Mg₂Zr₃TaN₆ (space group C2/m) was studied in ML-HSE06, where its predicted energy gap equals 0.00 eV. Within ML-DD-RSH-CAM with spin-orbit coupling, Mn₆Zn₉Pb₅S₁₂O₈ (space group R3̄m) is found to have a predicted energy gap of 2.43 eV. Within ML-HSE06, SrPtZr (space group P213) is found to have a predicted energy gap of 0.00 eV. Within ML-DD-r2SCANH with spin-orbit coupling, Pb8Zr5Ti3O24 (space group Pm) is found to have a predicted energy gap of 3.93 eV. Within ML-HSE06, K₂Ce₂PuSe₆ (space group C2/m) is found to have a predicted energy gap of 0.30 eV. Within ML-HSE06, Tb₂Cr₃S₁₂ (space group P1̄) (remark: 4f levels left out) is found to have a predicted energy gap of 1.02 eV. C₁₆H₁₆ClNO₂ (space group P1̄) was studied in ML-HSE06, where its predicted energy gap equals 3.77 eV. Sr₂HoMoO₆ (space group P2₁/c) was studied in ML-HSE06 (remark: 4f levels left out), where its predicted energy gap equals 1.20 eV. Within ML-HSE06, Tb₄Ti₃O₁₂ (space group P1̄) (remark: 4f levels left out) is found to have a predicted energy gap of 4.55 eV. InGa₂N₃ (space group Cmc2₁) was studied in ML-HSE06, where its predicted energy gap equals 2.23 eV. Ba₅Ag₂PbS₄O₁₉ (space group P1̄) was studied in ML-HSE06, where its predicted energy gap equals 4.93 eV. Within ML-HSE06, Gd₁₂OsTa₃O₂₈ (space group C2) is found to have a predicted energy gap of 2.83 eV.